Estimates, from a fitted model

ML-estimated formation enthalpy [eV/atom]:
As3U5 is -0.74
Rb2NaPuCl6 is -2.3
ThP4 is -0.77
La0.06Pu0.94C0.99 is -0.38
Co3S8U2 (Pnnm) is -1.1
AmBaI3O10 is -1.5
Al5Th is -0.31
La2O6U is -3.7
NiUO4 is -2.6
perovskite strontium plutonate is -3.5
F6Li2Th is -3.9
H2O7U2 is -2.6
Th4Sn is -0.35
Na3O35P5U7 is -2.9
Al3Br14Pa is -1.4
La3Pb3Th is -0.68
Y2.89Th0.11Fe5O12 is -2.6
Pt3Th is -1.1
plutonium disulfide (PuS2) (Fm-3m) is -1.9
Ac2Br6Ge3I12 is -0.9
KCs2PuBr6 is -2.1
Ag2O4U is -2.0
NdPo2NO8 is -1.5
Np5Si3 is -0.43